Compound & Symmetry & Functional & Hole effective mass [m_0] \\
\hline
AcRb$_3$S$_6$Si$_2$ & C2/m & ML-r2SCAN+rVV10 & 2.04 \\